Rough figures, taken from calculations and perturbed at random

At the approximate HSE06 level, Al migration by the vacancy mechanism in HfO2 [Pca21] (polar orthorhombic, on Hf's site, paired with a vacancy of Hf, charge -5) (remark: The guest and the vacancy have formal charges of one sign, so they may repel, and be kept together only by the definition) shows a migration barrier (along [0 0 1]) of 2.12 eV.